ML estimates for materials that may not exist (not first-principles results).

[ML-HSE] rhombohedral Zn3Fe4O9 (R3m, rhombohedral): predicted bandgap = 2.73 eV
[ML-HSE] monoclinic KGaTiSe4 (C2/m, monoclinic): predicted bandgap = 1.20 eV
[ML-HSE] LiSrBiMoO6 (P2/m): predicted bandgap = 3.67 eV
[ML-HSE] tetragonal BaCdBiF (P4/nmm, tetragonal): predicted bandgap = 0.67 eV
[ML-HSE] Ti2ScO4 (Fdd2): predicted bandgap = 1.27 eV
[ML-HSE] triclinic C4H9CaI2Sb3O11 (P-1, triclinic): predicted bandgap = 3.99 eV
[ML-HSE] monoclinic Bi2O(PO4) (C2/c, monoclinic): predicted bandgap = 2.32 eV
[ML-G0W0 with spin-orbit coupling] hexagonal Ga3Mo2S7 (P-6, hexagonal): predicted bandgap = 2.01 eV